Machine-learning estimates, not calculations

We ran estimated HSE06 on germanium at a strontium site paired with sodium replacing a strontium atom in tetragonal SrTiO3 and found that its complex binding energy with E_F at mid-gap is 0.08 eV.

When vacancy-mediated lutetium diffusion in TiO2 (P42/mnm) (rutile, on Ti's site, paired with a vacancy of Ti, charge -5) is calculated with ML-estimated r2SCAN, the energy barrier for diffusion (excluding formation) is 2.14 eV.

When interstitial As atoms with charge 0 in AlN (P63mc) (wurtzite) is calculated with ML-r2SCAN, the energy barrier for diffusion (excluding formation) is 1.05 eV.

When Cu on Hf's site next to Lu on Hf's site in ferroelectric orthorhombic HfO2 is calculated with estimated HSE06, the E_B (neutral) is 1.01 eV.

When a nearest-neighbor pair of substitutional Zn on the Ga sublattice and Y substituting for Ga in beta-Ga2O3 (C2/m) is calculated with ML-predicted HSE06, the neutral-state association energy is 0.09 eV.

When a nearest-neighbor pair of Sb replacing a Ga atom and a Nb_Ga substitution in wurtzite GaN (P63mc) is calculated with ML-predicted HSE06, the binding energy (positive if they attract) (Nb_Ga(+2) + Sb_Ga(+2) → Nb_Ga–Sb_Ga(+4)) is -1.65 eV.

When one Fe atom in an interstitial position paired with one Sn atom in place of a host W atom at nearest-neighbour distance in 2H-WS2 (P63/mmc) is calculated with estimated HSE06 (remark: shallow levels aren't counted), the ε(0/-1) − E_V is 1.12 eV.

We ran surrogate HSE06 on the Cr interstitial and a single S atom replacing P on neighbouring sites in zinc-blende GaP (F-43m) (remark: shallow levels aren't counted) and found that its charge transition level (+2/+1) below the conduction band minimum is 1.47 eV.